| Crystal | Space group | Theory | ν |
|---|---|---|---|
| Be(NH3)2F2 | P21/c | ML-r²SCAN+rVV10 | 0.302 |
| ZnSb2Se4 | C2/m | ML-r²SCAN+rVV10 | 0.328 |
| Zr4SiNi2Te9 | R-3m | ML-DFT (r2SCAN) | 0.235 |
| Rb2Mg4TePtSe5 | Immm | ML-r²SCAN+rVV10 | 0.292 |